| compound | space group | theory | result |
|---|---|---|---|
| Al8Zn9Na2 | P63/mmc, no. 194 | ML-DFT-r2SCAN | plasma frequency 4.38 eV |
| Ba2AgAu4Rh3 | P-4m2 | ML-DFT-r2SCAN | plasma frequency 2.77 eV |
| NiIr2La2Ge3 | Amm2, no. 38 | ML-DFT-r2SCAN | plasma frequency 3.28 eV |
| Ga4Pd4La3 | Immm, no. 71 | ML-DFT-r2SCAN | plasma frequency 3.59 eV |
| La5Ni4Mn4 | I4/m | ML-DFT-r2SCAN | plasma frequency 1.85 eV |
| Mg23Ca5Sr7Rb4 | Pm-3m, no. 221 | ML-DFT-r2SCAN | plasma frequency 2.84 eV |
| NdY2Cu | Cmcm | ML-DFT-r2SCAN | plasma frequency 2.22 eV |
| Cu2Fe6Ga9Sc11 | P4/mmm, no. 123 | ML-DFT-r2SCAN | plasma frequency 2.53 eV |
| AgPtPd2 | R-3m, no. 166 | ML-DFT-r2SCAN | plasma frequency 6.19 eV |
| FeCu8Mo2 | P2/m | ML-DFT-r2SCAN | plasma frequency 3.54 eV |
| TaFe2Ni14B4Mo2 | P4/mmm, no. 123 | ML-r2SCAN+rVV10 | plasma frequency 2.44 eV |
| V4SnAsN2 | P-6m2 | ML-DFT-r2SCAN | plasma frequency 2.95 eV |
| Th4MgPt | P4/mmm, no. 123 | ML-DFT-r2SCAN | plasma frequency 3.93 eV |
| FeSi2 | Fm-3m, no. 225 | ML-DFT-r2SCAN | plasma frequency 5.58 eV |
| InMg4Ge | C2/m, no. 12 | ML-DFT-r2SCAN | plasma frequency 6.16 eV |
| Al5W | Cmmm, no. 65 | ML-DFT-r2SCAN | plasma frequency 4.43 eV |
| PbInTi2 | P4/mmm, no. 123 | ML-DFT-r2SCAN | plasma frequency 3.55 eV |
| Fe2Ag2MgCa | P-3m1, no. 164 | ML-DFT-r2SCAN | plasma frequency 4.31 eV |
| BaSrSb3 | Pnna | ML-r2SCAN+rVV10 | plasma frequency 2.51 eV |
| La3SN4 | Fm-3m, no. 225 | ML-DFT-r2SCAN | plasma frequency 2.36 eV |
| Ni4SeO4 | I-42m, no. 121 | ML-DFT-r2SCAN | plasma frequency 2.38 eV |
| Ni2GaIn6Mg6 | P63/m, no. 176 | ML-DFT-r2SCAN | plasma frequency 4.98 eV |
| MoW2B4 | Immm, no. 71 | ML-r2SCAN, from the Fermi surface | average plasma frequency 6.23 eV |
| Au9Mn2Mg | Pbam, no. 55 | ML-DFT-r2SCAN | plasma frequency 5.37 eV |
| Sn8GaBa3 | P3m1, no. 156 | ML-DFT-r2SCAN | plasma frequency 2.62 eV |
| Au2Ag2ZrMg3La5 | R-3m, no. 166 | ML-DFT-r2SCAN | plasma frequency 2.56 eV |
| Sr6Au2O | P21/c | ML-DFT-r2SCAN | plasma frequency 1.88 eV |
| In4Au3MgBa2 | P-4m2, no. 115 | ML-DFT-r2SCAN | plasma frequency 4.37 eV |
| NiZnAs | Pnma, no. 62 | ML-DFT-r2SCAN | plasma frequency 4.36 eV |
| IrGa2MnMg2 | F-43m, no. 216 | ML-DFT-r2SCAN | plasma frequency 3.91 eV |
| La2IrTiP2O2 | P-4m2 | ML-DFT-r2SCAN | plasma frequency 2.49 eV |
| Pd6Al6Nb8Ta6Sr3 | P4/nmm, no. 129 | ML-DFT-r2SCAN | plasma frequency 3.06 eV |